Machine-learning estimates (not first-principles results):

## monoclinic GeMo2Cl4 in C2/c
ML-r2SCAN shifted to the HSE06 gap results
n at 589 nm: 2.85

## Dy2NiMnO6 double perovskite
ML-r2SCAN+U shifted to the HSE06 gap results
n at 589 nm: 2.43

## rhombohedral Li4SrBi2 in R-3m
ML-r2SCAN shifted to the HSE06 gap+SOC results
n at 589 nm: 4.02

## Ca3Ti3(PO4)4 in P-1
ML-r2SCAN+U shifted to the HSE06 gap results
n at 589 nm: 1.76

## triclinic Fe3P4S3Cl9O16 in P-1
ML-r2SCAN+rVV10 shifted to the HSE06 gap results
n at 589 nm: 1.80

## monoclinic RbNp2SbS8 in Cm
ML-r2SCAN shifted to the HSE06 gap+SOC results
n at 589 nm: 2.81

## orthorhombic cesium strontium chloride in Pnma
ML-r2SCAN+rVV10 shifted to the HSE06 gap results
n at 589 nm: 1.63

## monoclinic lithium metastannate in C2/m
ML-r2SCAN+rVV10 shifted to the HSE06 gap results
n at 589 nm: 1.86

## orthorhombic MgNi2O2(MnO3) in Pbam
ML-r2SCAN+U shifted to the HSE06 gap results
n at 589 nm: 2.39

## monoclinic Ag2MgP2S6 in C2/c
an ML model of an independent-particle absorption spectrum (r2SCAN+rVV10, shifted to HSE06's gap) results
n at 589 nm: 2.53

## cubic K4SrTc6Se15 in Fd-3m
ML-r2SCAN+rVV10 shifted to the HSE06 gap results
n at 589 nm: 3.93

## monoclinic C8F4K2O4 in P21/c
ML-r2SCAN+rVV10 shifted to the HSE06 gap results
n at 589 nm: 1.68

## triclinic C6H8ClGaO2 in P-1
ML-r2SCAN+rVV10 shifted to the HSE06 gap results
n at 589 nm: 1.73

## monoclinic FeCl2Se3Br in Cm
ML-r2SCAN+rVV10 shifted to the HSE06 gap results
n at 589 nm: 3.03

## monoclinic Co5Sr3O16 in C2
ML-r2SCAN+U shifted to the HSE06 gap results
n at 589 nm: 2.99

## orthorhombic S4H5N3O5 in Cmc21
ML-r2SCAN+rVV10 shifted to the HSE06 gap results
n at 589 nm: 1.73

## CsKRb2Ag2I6 in P21
ML-r2SCAN+rVV10 shifted to the HSE06 gap results
n at 589 nm: 1.89

## tetragonal In3CoCl5 in I4/mcm
ML-r2SCAN+U+rVV10 shifted to the HSE06 gap results
n at 589 nm: 2.36

## monoclinic SnPaBr6 in C2/c
ML-r2SCAN+rVV10 shifted to the HSE06 gap results
n at 589 nm: 2.02

## hexagonal KNaAg2Os2S6 in P-62m
ML-r2SCAN+rVV10 shifted to the HSE06 gap results
n at 589 nm: 3.22

## Rb3BiCl6 in P21/c
ML-r2SCAN+rVV10 shifted to the HSE06 gap results
n at 589 nm: 1.79

## monoclinic CaNiTi2O6 in C2/c
ML-r2SCAN+U shifted to the HSE06 gap results
n at 589 nm: 2.03

## Sr2NiCeO6 in P-1
ML-r2SCAN+U shifted to the HSE06 gap results
n at 589 nm: 2.71

## hexagonal Sr2Mg2MnSn2Po in P63/mmc
ML-r2SCAN shifted to the HSE06 gap results
n at 589 nm: 4.21